Estimated by a model fitted to DFT

film of MgCu2(110) on LiF(100) | estimated r²SCAN+rVV10 (remark: this method failed a lab check: work of separation) | work of separation: 0.67 J/m²
film of Cr2AlC(0001) on rhombohedral Al2O3(0001) | estimated r²SCAN+rVV10 (remark: this method failed a lab check: work of separation) | work of separation: 2.34 J/m²